Crystal & Symmetry & System & Functional & Remark & Result \\
\hline
ErLiS2 & R-3m & (0001) face & ML-DFT (r2SCAN) & 4f levels left out & VBM depth below vacuum 4.81 eV \\
Ta0.62Zr0.18Bi0.15Si0.05O2.235 glass & - & - & ML-r2SCAN with HSE06's shift & a learned potential made the glass; this method failed a lab check & estimated Tauc gap 4.51 eV \\
K6Mo4O18U & P-1 & (0 1 -1) face & ML-DFT (r2SCAN) & - & surface energy 0.24 J m⁻² \\
Ca2TaTe3 & P21/m & - & ML-r2SCAN+rVV10 & - & unscreened plasma frequency 1.23 eV \\